WC(10-10)/BaMgF4(010) stack by ML-r²SCAN+rVV10 with HSE06 band edges (remark: this method failed a lab check) → barrier height ΦBn 4.8 eV
Ni2FeNbO6 (R3) by ML-r²SCAN+U → B0 195 GPa